FMgO₄RaV [C2/c] was studied in ML-HSE, where its predicted band gap equals 5.51 eV.
Ca2SrTe3 [Immm] was studied in ML-HSE, where its predicted band gap equals 2.34 eV.
CdCl₉H₅INTc [P1] was studied in ML-HSE, where its predicted band gap equals 2.82 eV.
Within ML-DD-r2SCANH with spin-orbit coupling, Be₂CdTe₃ [Cc] is found to have a predicted band gap of 2.78 eV.
Cs₂O₇U₂ [I4/m] was studied in ML-HSE, where its predicted band gap equals 3.66 eV.
CdUCl6 [C2/c] was studied in ML-HSE, where its predicted band gap equals 3.19 eV.
Within ML-HSE, AgO₈TmW₂ [I4̄] (remark: 4f levels left out) is found to have a predicted band gap of 3.96 eV.
Ni₃O₉W₂ [C2/c] was studied in ML-HSE, where its predicted band gap equals 3.94 eV.
AgMn₂S₄Sc [I4̄2m] was studied in ML-HSE, where its predicted band gap equals 3.17 eV.
Within ML-HSE06+D3, BiOS₂Sm [Pnma] (remark: 4f levels left out) is found to have a predicted band gap of 2.10 eV.
Within ML-DD-r2SCANH with spin-orbit coupling, AlGa₃N₄ [P4̄3m] is found to have a predicted band gap of 4.19 eV.
Within ML-HSEsol, ZrY2Zn [R-3m] is found to have a predicted band gap of 0.00 eV.
FeIn2O5 [C2/c] was studied in ML-HSE, where its predicted band gap equals 1.75 eV.
MnS₈Tm₃ZnZr [R3m] was studied in ML-HSE (remark: 4f levels left out), where its predicted band gap equals 0.03 eV.
Within ML-HSE, NaLiZn4Sc2O8 [P63/mmc] is found to have a predicted band gap of 3.77 eV.
As₃₂Be₁₆Ge₇Sn₈Tc [P4̄] was studied in ML-GW (G₀W₀@r2SCAN), where its predicted band gap equals 0.94 eV.
AgCuNa₂S₈Sn₂ [Imm2] was studied in ML-HSE06 with spin-orbit coupling, where its predicted band gap equals 1.55 eV.
Dy₁₄In₂O₂₅ [P1] was studied in ML-HSE (remark: 4f levels left out), where its predicted band gap equals 4.60 eV.
Within ML-HSE, Br₆Li₄Sr [Cmcm] is found to have a predicted band gap of 5.75 eV.
O₆PtRuSr₂ [P1̄] was studied in ML-HSE, where its predicted band gap equals 1.11 eV.
Within ML-HSE, Ni2GaAlS5 [R3m] is found to have a predicted band gap of 1.88 eV.
Within ML-HSE, SnTeO₃·6H₂O [R3] is found to have a predicted band gap of 5.38 eV.
Within ML-HSE, Eu6RhTe2I3 [C2/m] is found to have a predicted band gap of 0.19 eV.
Rb2U2S5 [Cmce] was studied in ML-HSE, where its predicted band gap equals 1.88 eV.
Within ML-HSE, F₆IrKNa [P3̄1c] is found to have a predicted band gap of 2.13 eV.
inverse perovskite GeOSr₃ [Pnma] was studied in ML-G0W0 with spin-orbit coupling, where its predicted band gap equals 0.89 eV.
Ca₄CoIn [F4̄3m] was studied in ML-HSE, where its predicted band gap equals 0.09 eV.
Within ML-HSE, Mn3AsP2Rh3O18 [Fm-3m] is found to have a predicted band gap of 0.00 eV.
O₅PdSrTi [C2/c] was studied in ML-HSE, where its predicted band gap equals 1.60 eV.
AgMnO₈S₂ [C2/m] was studied in ML-HSE, where its predicted band gap equals 1.86 eV.
K4Cu2Te2S [I-42m] was studied in ML-evGW0, where its predicted band gap equals 2.71 eV.
Within ML-HSE06+D3, PSn₂ [R3̄] is found to have a predicted band gap of 0.00 eV.